KNdTe₂(0001) grown on SnSe(100) (Pnma), coincidence cell 2; ML-r2SCAN+rVV10 (remark: this method failed a lab check); work per unit area to separate the interface into two free surfaces: 0.27 J/m^2
CuCr₂Te₄ (space group P6₃/mmc, #194); ML-r2SCAN+rVV10; intraband plasma frequency: 2.60 eV
junction between GaAs and Al₀.₄₃₇₅In₀.₅₆₂₅As grown on In₀.₀₆₂₅Al₀.₉₃₇₅As(001); ML-HSE06 with spin–orbit coupling (remark: this method failed a lab check); conduction band offset of In₀.₅₆₂₅Al₀.₄₃₇₅As with respect to GaAs: 0.06 eV
MgSn(InO₃)₂ (space group R3̄, #148), neutral O monovacancy, O-rich; ML-r²SCAN; formation enthalpy: 4.37 eV
LiNi₈O₉ (space group R3̄, #148), (21̄1̄3)-oriented surface; ML-RPBE; RPBE ΔE_ads(*H): -0.73 eV
TaW2O6 (space group P42/mnm); ML-r²SCAN; incompressibility: 255 GPa
Eu2CdTl (space group Fm-3m), (310) surface; ML-r2SCAN+rVV10; work function φ: 3.04 eV
RbBrF₂ (space group R3̄m, #166); ML-r²SCAN; CBM effective mass: 1.09 m_e